Machine-learning estimates, not calculations

ML-estimated HSE06 predicts that Sc at a C site next to a vacancy on the Si site in 4H-SiC (remark: shallow levels aren't counted) has a +1/0 charge-state transition energy above the VBM of 1.22 eV.

ML-HSE06 gives the Fe_Si-Y_Zr complex in zircon, ZrSiO4 (remark: shallow levels aren't counted) a ε(-2/-3) referenced to the valence band edge of 5.36 eV.

ML-estimated HSE06 gives Re on Mo's site next to Si on Mo's site in 2H-MoS2 (P63/mmc) (remark: shallow levels aren't counted) a transition level above valence band (0/-1) of 0.34 eV.

ML-HSE06 predicts that Fe replacing a Hf atom beside a C_Hf substitution in m-HfO2 (remark: shallow levels aren't counted) has a (+2/+1) level measured from the valence band maximum of 0.58 eV.

ML-estimated HSE06 predicts that a complex of Ga replacing an O atom and P in place of one Ti atom in rutile (TiO2) (remark: shallow levels aren't counted) has a thermodynamic charge transition level (+4/+2) from the valence band of 2.25 eV.

ML-predicted HSE06 gives one F atom in an interstitial position with substitutional As on the P site as its nearest neighbour in zinc-blende InP (F-43m) (remark: shallow levels aren't counted) a thermodynamic charge transition level (+1/-1) from the valence band of 0.35 eV.

ML-estimated HSE06 gives substitutional Fe on the Ga site adjacent to Hf at a site normally held by Ga in β-Ga2O3 (remark: shallow levels aren't counted) a position of the +1/0 level above the VBM of 3.24 eV.

ML-HSE06 predicts that the 1NN complex of the Ge_In substitutional defect with the Ba_In substitutional defect in bixbyite In2O3 (Ia-3) (remark: shallow levels aren't counted) has a thermodynamic +1/0 level above the valence band of 0.67 eV.

surrogate HSE06 predicts that substitutional S on the N site directly beside a single As atom replacing N in wurtzite AlN (remark: shallow levels aren't counted) has a transition level above valence band (+3/+2) of 0.33 eV.

surrogate HSE06 predicts that the first-neighbour pair formed by Li at a site normally held by Al and one Ta atom in place of a host Al atom in theta-Al2O3 (remark: shallow levels aren't counted) has a transition level above valence band (-1/-2) of 6.06 eV.

ML-predicted HSE06 gives substitutional Y on the Si sublattice next to an extra, interstitial Na atom in α-quartz SiO2 (remark: shallow levels aren't counted) a ε(+2/+1) − E_V of 0.18 eV.

estimated HSE06 gives a complex of a Be_i interstitial and a Be_i interstitial in wurtzite ZnO (remark: shallow levels aren't counted) a transition level above valence band (+4/+2) of 2.01 eV.

ML-predicted HSE06 gives the Ge_Ga substitutional defect paired with a single N interstitial at nearest-neighbour distance in cubic GaAs (remark: shallow levels aren't counted) a position of the +1/0 level above the VBM of 0.21 eV.

estimated HSE06 predicts that substitutional Al on the Y site immediately neighbouring Sr on the Y sublattice in bixbyite Y2O3 (remark: shallow levels aren't counted) has a transition level for +1/0 relative to the VBM of 1.03 eV.

surrogate HSE06 predicts that one Ti atom in place of a host Zr atom as a nearest neighbour of Al substituting for Zr in HfZrO4 (Pc) (an ordered alloy) (remark: shallow levels aren't counted) has a ε(-2/-3) referenced to the valence band edge of 5.25 eV.

surrogate HSE06 predicts that Be on C's site next to interstitial K in diamond (remark: shallow levels aren't counted) has an energy of the +1/0 transition above the valence band top of 0.87 eV.

ML-HSE06 gives a single Mn interstitial adjacent to one Ti atom in place of a host Si atom in β-Si3N4 (remark: shallow levels aren't counted) a (+1/0) level measured from the valence band maximum of 2.73 eV.

ML-HSE06 predicts that Y on the B site next to a Zr atom occupying a B site in h-BN (P63/mmc) (remark: shallow levels aren't counted) has a +1/0 level, VBM-referenced of 3.6 eV.

surrogate HSE06 gives a nearest-neighbor pair of Se substituting for Si and substitutional Pd on the Si sublattice in diamond cubic Si (remark: shallow levels aren't counted) a transition level above valence band (+1/0) of 0.71 eV.

surrogate HSE06 predicts that the F-on-O substitution with substitutional In on the Sc site as its nearest neighbour in cubic Sc2O3 (Ia-3) (remark: shallow levels aren't counted) has a transition level for +1/-1 relative to the VBM of 4.8 eV.

estimated HSE06 gives interstitial Na and substitutional Ga on the O site side by side in monoclinic ZrO2 (P21/c) (remark: shallow levels aren't counted) a transition level above valence band (+4/+2) of 2.59 eV.

estimated HSE06 gives interstitial K beside Ta replacing a Ga atom in α-GaN (remark: shallow levels aren't counted) a +3/+2 level relative to the VBM of 2.02 eV.

ML-HSE06 predicts that interstitial Fe paired with an interstitial Li atom at nearest-neighbour distance in cuprite Cu2O (remark: shallow levels aren't counted) has an energy of the +2/+1 transition above the valence band top of 0.98 eV.

ML-estimated HSE06 gives a nearest-neighbor pair of titanium replacing a zinc atom and a Na_Zn substitution in zinc-blende ZnS (remark: shallow levels aren't counted) a +1/0 ionization level above the VBM of 1.81 eV.

estimated HSE06 gives a nearest-neighbor pair of an extra, interstitial beryllium atom and a zirconium atom occupying a strontium site in tetragonal SrTiO3 (remark: shallow levels aren't counted) a +4/+2 charge-state transition energy above the VBM of 3.2 eV.

ML-HSE06 predicts that the Fe_Be-Sr_Be pair in wurtzite BeO (P63mc) (remark: shallow levels aren't counted) has a +2/+1 level relative to the VBM of 0.68 eV.

ML-estimated HSE06 predicts that the F-on-As substitution in the first coordination shell of one F atom in place of a host As atom in cubic BAs (F-43m) (remark: shallow levels aren't counted) has a thermodynamic charge transition level (+2/+1) from the valence band of 0.6 eV.

estimated HSE06 predicts that a complex of Cl at a site normally held by Ge and N on the Ge sublattice at nearest-neighbour separation in germanium (remark: shallow levels aren't counted) has a transition level above valence band (+2/+1) of 0.44 eV.